Machine-learning estimates, not calculations

Task: estimate the ML-r²SCAN+rVV10 result for tetragonal Mo5Si3(110)/face-centered cubic Ni(111).
Answer: work of separation 4.22 J/m²

Task: estimate the ML-r²SCAN+rVV10 result for tetragonal BiOF(001)/tetragonal PbTiO3(210).
Answer: work of separation 1 J/m²

Task: estimate the ML-r²SCAN+rVV10 result for Ru(0001) bonded to rutile-structured IrO2(101) (remark: this method has passed no lab check, and failed one on pairs that react).
Answer: work of separation 3.54 J/m²

Q: What does ML-r²SCAN+rVV10 give for tetragonal TiSb2(112)/hexagonal LaCu2(0001)?
A: The work of separation is 2.02 J/m².

Task: estimate the ML-r²SCAN+rVV10 result for F-43m GaAs(110) on Fddd InOF(100).
Answer: work of separation 1.07 J/m²

Q: What does ML-r²SCAN+rVV10 give for CsCl-type YbPd(110)/cubic GaSb(100) (remark: this method failed a lab check: work of separation)?
A: The work of separation is 1.77 J/m².

Q: What does ML-r²SCAN+rVV10 give for cubic Ir(110)/trirutile-type Bi2MgO6(100) (remark: this method failed a lab check: work of separation)?
A: The work of separation is 3.7 J/m².

Q: What does ML-r²SCAN+rVV10 give for cubic Laves phase MgCu2(111)/orthorhombic Si2CN4(100) (remark: this method failed a lab check: work of separation)?
A: The work of separation is 1.51 J/m².

Q: What does ML-r²SCAN+rVV10 give for tetragonal W2B(211)/orthorhombic HfSi2(001)?
A: The work of separation is 4.2 J/m².

Q: What does ML-r²SCAN+rVV10 give for hexagonal LaCu2(10-11)/hexagonal Ho(0001)?
A: The work of separation is 2.41 J/m².

Q: What does ML-r²SCAN+rVV10 give for face-centered cubic Pt(100)/cubic LaH2(111)?
A: The work of separation is 4.07 J/m².

Task: estimate the ML-r²SCAN+rVV10 result for Fd-3m LuIr2(100) on Pm-3m BaZrO3(100) (remark: this method failed a lab check: work of separation).
Answer: work of separation 2.02 J/m²

Task: estimate the ML-r²SCAN+rVV10 result for CaCu5-type ThIr5(10-10)/cubic ZrIr3(110).
Answer: work of separation 4.42 J/m²

Q: What does ML-r²SCAN+rVV10 give for orthorhombic perovskite YScO3(100)/tetragonal BiOF(001)?
A: The work of separation is 1.11 J/m².

Task: estimate the ML-r²SCAN+rVV10 result for Fm-3m NaCl(100) on P4/nmm AgLaOS(102).
Answer: work of separation 0.69 J/m²

Task: estimate the ML-r²SCAN+rVV10 result for α-W(110)/monoclinic SrBi2O4(100) (remark: this method failed a lab check: work of separation).
Answer: work of separation 1.21 J/m²